Surrogate-model predictions

Rb2O(110)/Y6WO12(01-12) interface by ML-predicted r2SCAN+rVV10 -> interface separation energy 1.64 J m-2
RhSi(100)/Ag(100) interface by ML-predicted r2SCAN+rVV10 -> interface separation energy 2.14 J m-2